Pm-3m SrHg(110) on P21/m Nb2Se3(10-1) by ML-r2SCAN+rVV10 → contact potential difference Φ(SrHg) − Φ(Nb2Se3) -1.98 eV
Ag2AlBS4 (space group I-4, no. 82) by ML-DFT-r2SCAN → maximum polar-mode LO frequency ωLO 639 cm-1